Neural-network predictions for possibly hypothetical materials

Calculations on Fe2CaB2 (space group P4_2/n, tetragonal) with ML-DFT (r2SCAN) yield an ωp of 0.93 eV.

Calculations on antisite Ru on the In sublattice in RuInSr2O6 (space group C2/m, monoclinic) with ML-r2SCAN with HSE06 band edges (remark: further charges may be stable) yield a (0/+1) defect level above the top of the valence band of 1.87 eV.